Approximate values from a learned model for materials that may not exist (not simulated directly)

ML-r²SCAN+rVV10 on a learned potential's paths predicts that Va_Mg migration in tetragonal mercury magnesium telluride (HgMgTe₂) (P-4m2) (ion charge: 2, path: the easiest) has a migration energy of 0.87 eV.